According to ML-r2SCAN+rVV10, BaO(100) [Fm-3m]/SiO2(001) [P41212] has an interfacial dipole energy of -4.1 eV.

At the ML-r2SCAN+rVV10 level, BaPa2Te5 (I4/mcm) shows a bulk modulus (K) of 48 GPa.

According to ML-r²SCAN, Er2Zr2O7 (C2/m) (300 K) has a median lifetime of heat-carrying phonons of 9 ps.

According to ML-r²SCAN, Ir4IB4 (P-1) has an interband ε2 at 2 eV of 14.